Predictions of a model fitted to DFT for materials that may not exist:

Formula, Space group, Case, Method, Remark, Result
single-layer zirconium diselenide supported on iridium oxide (110), -, -, ML-r2SCAN+rVV10, -, unrelaxed work of separation W_sep 0.4 J/m^2
gold(111) on top of Al-terminated 211 MAX-type Ti2AlC(0001), -, -, ML-r2SCAN+rVV10, this method failed a lab check, work of interfacial separation per unit area 3.0 J/m^2
Sc2InN (0001), P63/mmc, -, an ML model of the study of adsorption in HSE06+D4 (starting from r2SCAN's structures), -, OH adsorption energy (HSE06+D4) -3.2 eV
Nb3GaC2, P63/mmc, (0001) surface, ML-LDA, -, vacuum work function 4.7 eV
Na2MnO3, Cmc21, -, ML-HSE06, -, optical dielectric constant 3.2
K2Ca2NpO6, C2/m, -, an ML model of an optimally tuned hybrid with spin-orbit coupling, -, estimated bandgap 5.5 eV
BaSe, Immm, -, ML-r2SCAN+rVV10, -, incompressibility 38 GPa
amorphous Si55Al28Y17 oxynitride with 31% N, -, -, ML-r2SCAN, a learned potential made the glass, estimated bandgap with tail states 3.6 eV
LaIr2 on InP(110), -, -, ML-r2SCAN, -, specific interfacial energy 0.0 J/m^2
AlP, F-43m, "As incorporated on the P sublattice (As_{P}), under the most favorable growth conditions for the defect", ML-r2SCAN with HSE06 band edges, further charges may be stable, formation energy ΔE_f with the Fermi level at the center of the bandgap 0.1 eV
Lu2Hf2O7 (211), Fd-3m, -, ML-RPBE, -, DFT-RPBE adsorption energy E_ads of H -0.9 eV
RbLiBaCl4, P21/m, -, ML-r2SCAN+rVV10, -, estimated bandgap 5.7 eV
Mg15Zr10VGa6Bi8, P-1, -, ML-r2SCAN, -, plasma energy 1.7 eV
SiTe4Rh2O14, Pnma, -, ML-r2SCAN, -, elastic shear modulus 46 GPa
PdFe3Te6, R3, -, ML-r2SCAN, -, plasma energy 2.1 eV
Cs4K3LiBe12O16, P21212, -, ML-DD-RSH-CAM, -, estimated bandgap 7.6 eV